Output of a DFT surrogate for possibly hypothetical materials

interface of Ba<sub>0.5</sub>Pb<sub>0.5</sub>Ge<sub>0.75</sub>Ti<sub>0.25</sub>O<sub>3</sub> with LaScO<sub>3</sub>, (001) orientation, at the in-plane lattice constant of SrTiO<sub>3</sub>; an ML model of a dielectric-dependent hybrid + SOC (remark: this method failed a lab check); conduction band step from Ba<sub>0.5</sub>Pb<sub>0.5</sub>Ge<sub>0.75</sub>Ti<sub>0.25</sub>O<sub>3</sub> to LaScO<sub>3</sub> 2.73 eV
RuO<sub>2</sub>(101)/CuGaSe<sub>2</sub>(110) interface; ML-r2SCAN+rVV10 (remark: this method failed a lab check); work of separation W<sub>sep</sub> 0.90 J m-2
orthorhombic Ag<sub>8</sub>Fe<sub>3</sub>In<sub>2</sub>Mg<sub>12</sub> (Amm2); ML-r²SCAN; bulk elastic modulus 65 GPa
HBO2 (P1), H and B on each other's sites, charge: 0; ML-r²SCAN; defect formation energy E<sub>form</sub> of a closely spaced antisite pair 2.47 eV
amorphous Te32Se68; ML-r2SCAN with HSE06's shift (remark: a learned potential made the glass; this method failed a lab check); estimated Tauc gap 0.92 eV
Co(0001)/Ni<sub>2</sub>Si(101); ML-r2SCAN+rVV10 (remark: this method failed a lab check); work of separation W<sub>sep</sub> 4.11 J m-2
tetragonal Au<sub>7</sub>PtNi<sub>4</sub>La<sub>8</sub> (I4<sub>1</sub>md); ML-r²SCAN; bare plasma frequency ω<sub>pl</sub> 2.59 eV
monoclinic GaCa<sub>2</sub>Si<sub>2</sub> (C2/m); ML-r²SCAN; ΔH<sub>f</sub> -0.51 eV per atom
monolayer BiOI on Td-WTe2; ML-r2SCAN+rVV10 with HSE06 band edges (remark: this method failed a lab check); n-type SBH -0.10 eV
tetragonal PbMg<sub>2</sub>Tb<sub>2</sub> (P4/mbm), V<sub>Pb</sub><sup>0</sup> center, Pb-rich conditions; ML-r²SCAN; formation enthalpy 2.83 eV
monoclinic HgAg<sub>2</sub>GeSe<sub>2</sub>O<sub>2</sub> (C2); ML-r2SCAN+rVV10; hole effective mass m<sub>h</sub>* 1.08 m0
rhombohedral Ni<sub>12</sub>CuAl<sub>6</sub>Mn<sub>15</sub>Ti<sub>2</sub> (R3m); ML-r²SCAN; ρ(300 K) 49 μΩ·cm
Sc4SbAg (P4/mmm); ML-r²SCAN; bare plasma frequency ω<sub>pl</sub> 2.69 eV
a-AsS (atomic ratio As:S = 16:84); ML-r2SCAN+D3 (remark: a learned potential made the glass); estimated bandgap energy with band tails omitted 2.29 eV
YSi–InGaP<sub>2</sub>(110) interface; ML-r²SCAN; interfacial energy γ -0.57 J m-2
NbZn2Al (P42/mmc), (201) surface; ML-RPBE; DFT-RPBE CO adsorption energy -1.81 eV
cubic Mo<sub>2</sub>Rb<sub>3</sub>K<sub>3</sub>O<sub>9</sub> (Fm-3m), V<sub>Mo</sub> center; ML-r2SCAN with HSE06 band edges (remark: further charges may be stable); (0/1-) thermodynamic transition level above the valence band edge 3.30 eV
monoclinic ordered Ba<sub>0.8</sub>Sr<sub>1.2</sub>MnMoO<sub>6</sub> (P2<sub>1</sub>/c), 300 K; ML-r²SCAN; isotopically pure lattice thermal conductivity 1.86 W m-1 K-1
YCo<sub>2</sub>–Si(111) interface; ML-r²SCAN; interfacial energy γ -0.60 J m-2
monoclinic In<sub>2</sub>FeO<sub>7</sub>Se<sub>2</sub>Cl<sub>3</sub> (P2<sub>1</sub>/m); ML-r2SCAN+U+rVV10 (remark: without LO-TO splitting); highest phonon wavenumber at q = 0 (without LO–TO splitting) 859 cm⁻¹
R-3m CsICl2(11-20) on P-43m Cu3TaSe4(100); ML-r2SCAN+rVV10 (remark: this method failed a lab check); work of separation W<sub>sep</sub> 0.50 J m-2
monolayer PtTe2 on VS2; ML-r2SCAN+rVV10; W<sub>ad</sub> (unrelaxed) 0.34 J m-2
rhombohedral TaCuSr<sub>2</sub>S<sub>5</sub> (R3m); ML-r2SCAN+D4; bulk elastic modulus 54 GPa
Co–GaN(0001) interface; ML-r²SCAN; interfacial energy γ 2.78 J m-2